A machine-learned model estimated all of the following values to approximate the stated functional; they are not calculations or measurements. Some random noise has been added.

Using ML-r²SCAN, we find that the bulk-to-interface segregation energy for the vanadium interstitial in the interfacial region of Tm (hcp)/SiGe(110) (remark: an idealized interface) is about -1.62 eV.
For reference, the ML-r²SCAN solute segregation energy (energy with the dopant at its preferred interface site less that with it in the semiconductor) for interstitial vanadium at the plane of contact between ZrSi and Si(110) (remark: an idealized interface) is -2.4 eV.
What does ML-r²SCAN give for the bulk-to-interface transfer energy (dopant energy at the best interface site minus that in the semiconductor) of Ni$_{3}$Ge (Cu3Au type) on Si(111) with the nitrogen interstitial at the interface (remark: an idealized interface)? about -2.52 eV.
ML-r²SCAN | the GdSi$_{2}$/Ge(100) heterointerface hosting an interstitial sodium atom (remark: an idealized interface) | solute segregation energy (energy with the dopant at its preferred interface site less that with it in the semiconductor) | -1.5 eV
